Predictions of a model fitted to DFT for real and hypothetical materials (not simulated directly):

SiAsTe3 (space group No. 162) was studied in ML-r2SCAN+rVV10, where its elastic stiffness constant C13 equals 13 GPa. Within ML-DFT-r2SCAN, PuNb3Al6Pd3 (space group No. 164) is found to have an elastic stiffness constant C13 of 87 GPa. Cs3Cu2Cl7 (space group No. 68) was studied in ML-r2SCAN+rVV10, where its elastic stiffness constant C13 equals 13 GPa. Within ML-DFT-r2SCAN, Sr2RuRhO6 (space group P21/c) is found to have an elastic stiffness constant C13 of 136 GPa. BaTi2CrP5O20 (space group No. 2) was studied in ML-DFT-r2SCAN, where its elastic stiffness constant C13 equals 35 GPa. SmScO3 (space group No. 148) was studied in ML-DFT-r2SCAN, where its elastic stiffness constant C13 equals 105 GPa. ZrAlGaGe (space group No. 16) was studied in ML-DFT-r2SCAN, where its elastic stiffness constant C13 equals 57 GPa. BaZnMoF7 (space group No. 14) was studied in ML-DFT-r2SCAN, where its elastic stiffness constant C13 equals 45 GPa.